film of Rb2PtS2(001) on MgCN2(01-12) / ML-r²SCAN+rVV10 / interfacial dipole shift -0.5 eV
film of SrF2(110) on Ca4P2O(101) / ML-r²SCAN+rVV10 / interfacial dipole shift -0.9 eV
film of V(100) on SnSb2Te4(0001) / ML-r²SCAN+rVV10 / interfacial dipole shift -0.6 eV
film of NbPd3(001) on Sb2Te3(0001) / ML-r²SCAN+rVV10 / interfacial dipole shift 0.5 eV
film of CoPt(101) on GaP(100), fit 2 / ML-r²SCAN+rVV10 / interfacial dipole shift -0.8 eV
I-4 Ni3P(110) on I4/mmm BaO2(001) / ML-r²SCAN+rVV10 / interfacial dipole shift 1.0 eV
I-42d ZnSiAs2(110) on Pmn21 AgCd2GaS4(010) / ML-r²SCAN+rVV10 / interfacial dipole shift 0.0 eV
film of ScNi2(110) on BaZrO3(110) / ML-r²SCAN+rVV10 / interfacial dipole shift 0.9 eV
film of HfTe3(001) on WSe2(0001) / ML-r²SCAN+rVV10 / interfacial dipole shift 0.1 eV
film of Ag2BaSnS4(001) on OsSi(100) / ML-r²SCAN+rVV10 / interfacial dipole shift -0.1 eV
film of CsO(011) on SrTe(100), fit 2 / ML-r²SCAN+rVV10 / interfacial dipole shift -0.9 eV
P63/mmc BN(0001) on Pm-3m Na3OCl(100), fit 3 / ML-r²SCAN+rVV10 / interfacial dipole shift 0.1 eV